ML estimates for known or invented materials (not first-principles results)

With ML-r²SCAN, we obtain for NiPt₂InSb₂ (P6₃/mmc, hexagonal) a plasma frequency of 5.4 eV. Calculations on LaSc₄In₅ (P4/mmm, tetragonal) with ML-r²SCAN yield a plasma frequency of 3.1 eV. Calculations on Ni₃Au (Pmna, orthorhombic) with ML-r²SCAN yield a plasma frequency of 5.6 eV. With ML-r²SCAN, we obtain for Ba₂Pd₄InSn (P3̄m1, trigonal) a plasma frequency of 4.9 eV. Calculations on WNi15Al4 (P4/mmm) with ML-r2SCAN, from the Fermi surface yield a mean plasma frequency of 2.1 eV. With ML-r2SCAN, from the Fermi surface, we obtain for Hf₃Ni₂Si (Fd3̄m, cubic) a mean plasma frequency of 1.8 eV. With ML-r²SCAN, we obtain for MgPt6Cu (Fm-3m) a plasma frequency of 6.3 eV. With ML-r2SCAN+rVV10, we obtain for Ca₃La₂Co₆ (R3̄m, rhombohedral) a plasma frequency of 1.7 eV.